Estimated by a model fitted to DFT

We ran ML-estimated r²SCAN+rVV10 on cubic LaPb3(110)/cubic BeS(100) (remark: this method failed a lab check: work of separation) and found that its work per unit area to separate the interface into two free surfaces is 1.03 J/m^2.
We ran ML-estimated r²SCAN+rVV10 on F-43m NiMnSb(110) on F-43m ZnTe(110) (remark: this method failed a lab check: work of separation) and found that its work per unit area to separate the interface into two free surfaces is 1.45 J/m^2.